# Estimates from a network trained on simulations for possibly hypothetical materials

GeSe monolayer/RhTe2; ML-r²SCAN+rVV10 with HSE06 band edges (remark: this method failed a lab check); n-type barrier height 1.54 eV
α-In2Se3 monolayer (tetrahedral In down)/Al(100); ML-r²SCAN+rVV10 with HSE06 band edges (remark: this method failed a lab check); n-type barrier height 0.33 eV
monolayer GeSe on Pd(100); ML-r²SCAN+rVV10 with HSE06 band edges (remark: this method failed a lab check); n-type barrier height 0.84 eV
BiOCl monolayer/HfTe2; ML-r²SCAN+rVV10 with HSE06 band edges (remark: this method failed a lab check); n-type barrier height 0.19 eV
GeS monolayer/Sb(01-12); ML-r²SCAN+rVV10 with HSE06 band edges (remark: this method failed a lab check); n-type barrier height 1.14 eV
monolayer WSi2N4 on graphite; ML-r²SCAN+rVV10 with HSE06 band edges (remark: this method failed a lab check); n-type barrier height 1.62 eV
monolayer WSi2N4 on Re(0001); ML-r²SCAN+rVV10 with HSE06 band edges (remark: this method failed a lab check); n-type barrier height 0.88 eV
TiS3 monolayer/TaC(100); ML-r²SCAN+rVV10 with HSE06 band edges (remark: this method failed a lab check); n-type barrier height 0.10 eV
WSSe monolayer (S side down)/HfTe2; ML-r²SCAN+rVV10 with HSE06 band edges (remark: this method failed a lab check); n-type barrier height 0.84 eV
MoSi2N4 monolayer/NiTe2; ML-r²SCAN+rVV10 with HSE06 band edges (remark: this method failed a lab check); n-type barrier height 0.95 eV
MoS2 monolayer/Bi(01-12); ML-r²SCAN+rVV10 with HSE06 band edges (remark: this method failed a lab check); n-type barrier height 0.35 eV
SnSe2 monolayer/NbS2; ML-r²SCAN+rVV10 with HSE06 band edges (remark: this method failed a lab check); n-type barrier height 0.98 eV